# Estimates from a network trained on simulations for possibly hypothetical materials (not simulated directly)

* LiBa2Ge3O9H in P-1, (100) surface: ML-DFT (r2SCAN) ionization potential 6.5 eV
* Ba3Li4As4 in Immm, (123) surface: ML-DFT (r2SCAN) ionization potential 3.2 eV
* ZnLaGaO4 in Cmc21, (010) surface: ML-DFT (r2SCAN) ionization potential 6.0 eV
* Ca2SrBaSe4 in P2/m, (001) surface: ML-r2SCAN+rVV10 ionization potential 3.7 eV